To the reader: each result here is what a machine-learned model estimates the named functional would give, not a calculation or measurement. Some random noise has been added.

Evaluating the relaxed work of separation (impurity left on the energetically preferred surface) for IrO2 (100) coated with AgMg (110), with 8.3 Si atoms per square nanometre at the boundary (remark: not checked against measurements) with ML-predicted DFT (r2SCAN) gives 1.73 J m⁻².
Based on ML-predicted DFT (r2SCAN), the work of adhesion (energy per area to part the interface into relaxed surfaces, leaving the impurity where the energy is lower) for the Os (0001)/PbF2 (110) interface after the addition of 4.1 atoms of S per square nanometre (remark: not checked against measurements) is estimated at about 0.10 J m⁻².
The ML-predicted DFT (r2SCAN) result for the relaxed interfacial work of separation of AgMg (110) in contact with LaScO3 (100) across an interface containing H at a coverage of 0.50 ML (remark: not checked against measurements) is 1.33 J m⁻².
For bixbyite-type In2O3 (110) covered first with S at an areal density of 4.1 nm^-2 and then with Ta (110) (remark: this method failed a lab check: a work of adhesion's change between two substrates), the relaxed separation work at the ML-predicted r2SCAN+rVV10 level of theory is about 1.57 J m⁻².
With the ML-predicted r2SCAN+rVV10 functional, the relaxed adhesion energy (work per area to split the interface, minimized over which surface keeps the impurity) for Co (0001) on TiO2-terminated SrTiO3 (001) with 5.3 atoms/nm² of H trapped beneath the film (remark: this method failed a lab check: a work of adhesion's change between two substrates) works out to about 1.0 J m⁻².
Density functional theory with ML-predicted r2SCAN+rVV10 puts the relaxed interfacial work of separation for the Cr (110)/N-terminated tungsten carbide-type TaN (0001) boundary decorated with 3.4 S atoms per square nanometre (remark: this method has passed no lab check, and failed one on pairs that react) at about 2.24 J m⁻².
Property: relaxed film-substrate work of separation; system: the Nb (110)-on-BaO-terminated BaTiO3 (001) interface carrying an amount of F equivalent to 0.58 ML (remark: this method failed a lab check: a work of adhesion's change between two substrates); ML-predicted r2SCAN+rVV10 value: about 1.2 J m⁻².
System: the Pd (001)-on-B-terminated Mo2B (001) interface carrying 2/3 ML of Al (remark: not checked against measurements); functional: ML-predicted DFT (r2SCAN); separation energy per unit area (after relaxation, impurity kept on the side that minimizes the energy): 3.0 J m⁻².
This section concerns S-terminated Ti2SC (0001) covered first with 3.2e14 atoms/cm² of Al and then with Pd (111) (remark: not checked against measurements), whose film-substrate work of separation (including relaxation, with the impurity remaining on the surface where it is more stable) in ML-predicted DFT (r2SCAN) is 1.2 J m⁻².
Question: For the Cu (111)/B-terminated Mo2B (001) stack with B impurities at 9.0e14 cm⁻² between the layers (remark: not checked against measurements), what is the relaxed work of separation (impurity left on the energetically preferred surface) in ML-predicted DFT (r2SCAN)? Answer: 3.0 J m⁻².
If ML-predicted DFT (r2SCAN) is used for the Cu (111)/LiNbO3 (11-20) interface after the addition of 0.13 ML of F (remark: not checked against measurements), the resulting relaxed adhesion energy (work per area to split the interface, minimized over which surface keeps the impurity) is 1.0 J m⁻².
In ML-predicted r2SCAN+rVV10, the work of separation (relaxed separated slabs minus the joined interface, per unit area, with the impurity on its preferred side) associated with Sb (0001)/B-terminated ScB2 (11-21) with Ti at 1.67 monolayer coverage between film and substrate (remark: this method has passed no lab check, and failed one on pairs that react) is about 2.3 J m⁻².
Based on ML-predicted r2SCAN+rVV10, the work of adhesion (energy per area to part the interface into relaxed surfaces, leaving the impurity where the energy is lower) for Au (111) on NbN (001) with B at a coverage of 0.81 ML trapped beneath the film (remark: this method has passed no lab check, and failed one on pairs that react) is estimated at 2.6 J m⁻².
With ML-predicted DFT (r2SCAN), the interfacial work of separation for In (101) bonded to Ti-terminated Ti5Si3 (0001) with 9.1 atoms/nm² of O in between (remark: not checked against measurements) is 0.6 J m⁻².
The ML-predicted DFT (r2SCAN) value of the relaxed separation work for Ni (001) deposited over B impurities at 9.6e14 cm⁻² on bixbyite-type In2O3 (110) (remark: not checked against measurements) is 2.18 J m⁻².
According to ML-predicted r2SCAN+rVV10, the relaxed adhesion energy (work per area to split the interface, minimized over which surface keeps the impurity) for RuAl (110) bonded to B-terminated ZrB2 (0001) with Ti at 0.44 monolayer coverage in between (remark: this method has passed no lab check, and failed one on pairs that react) equals 4.6 J m⁻².
The ML-predicted DFT (r2SCAN) result for the work of separation after relaxation of the Sn (100)/Hf-terminated SrHfO3 (101) junction incorporating 4.5e14 C atoms per square centimetre (remark: not checked against measurements) is 0.59 J m⁻².
Within the ML-predicted DFT (r2SCAN) approximation, the separation energy per unit area (after relaxation, impurity kept on the side that minimizes the energy) for the Au (111)/MgWO4 (010) interface after the addition of S at a coverage of 1/3 ML (remark: not checked against measurements) takes the value 0.1 J m⁻².
